Surrogate-model predictions

| compound | method | remark | result |
|---|---|---|---|
| P63/mcm Zr5Si3(0001) on P6/mmm TaB2(0001) | estimated r2SCAN+rVV10 | - | work per unit area to separate the interface into two free surfaces 4.5 J m⁻² |
| orthorhombic ZnO2H2(001) covered by tetragonal Zr3GeO8(001) | estimated r2SCAN+rVV10 | - | work per unit area to separate the interface into two free surfaces 1.61 J m⁻² |
| tetragonal CdSnAs2(110) covered by hexagonal TaS2(0001) | estimated r2SCAN+rVV10 | this method failed a lab check: work of separation | work per unit area to separate the interface into two free surfaces 0.38 J m⁻² |
| La(111) on B-ended YB2(0001) (aluminium diboride structure) | estimated r2SCAN+rVV10 | this method has passed no lab check, and failed one on pairs that react | reversible work per unit area to separate the interface into two free surfaces 4.71 J m⁻² |